Estimated by a model fitted to DFT

Calculations on TiO₂(110) [P4₂/mnm] covered by Ba₂PbO₄(110) [I4/mmm] with ML-estimated r²SCAN+rVV10 yield a work of separation of 1.62 J m-2.